ML-HSE gives Ba3Dy2O5F2 (I4/mmm) a reflectance below the gap of 0.084.
ML-r2SCAN shifted to the HSE06 gap gives Ba6GaN5 (P63/mcm) a predicted onset above band gap of 0.486 eV.